Rough figures, taken from calculations and perturbed at random

approximate HSE06 run on polar orthorhombic HfO2, W in place of one Hf atom finished: transition level above valence band (0/-1) = 5.65 eV